Neural-network predictions (not first-principles results)

LaZnAl11O19 in P63mc, (21-31) face
functional: ML-DFT (r2SCAN)
surface energy per unit area: 2.0 J m⁻²